Estimated by a model fitted to DFT

{"compound": "cubic CoSi (100) on a hcp Er (0001) substrate", "method": "ML-estimated r²SCAN+rVV10", "ideal work of separation [J/m2]": 3.8}
{"compound": "hexagonal Zr5Si3 (10-10) on a cubic MgAg (100) substrate", "method": "ML-estimated r²SCAN+rVV10", "ideal work of separation [J/m2]": 2.81}